Surrogate-model predictions

Calculations on cubic HfO$_2$(111) deposited on rhombohedral InSe(0001) with estimated r2SCAN+rVV10 yield a work of interfacial separation of 0.25 J m-2.